Predictions of a model fitted to DFT for known or invented materials (not simulated directly):

KSr6Mo2Rh3Au (I4/mmm) was studied in ML-r2SCAN+rVV10, where its predicted VBM–CBM gap equals 0.00 eV. C13H6HgN4OS2 (C2/c) was studied in ML-DFT-HSE06, where its predicted VBM–CBM gap equals 3.12 eV. Within ML-r2SCAN+rVV10, CsRbMoOS2 (C2/m) is found to have a mh* of 3.5 m_0. Within ML-r2SCAN+rVV10 with HSE06 band edges, LaPO4(010) (monazite type) with an Au(001) overlayer is found to have an n-type Schottky barrier of 4.28 eV.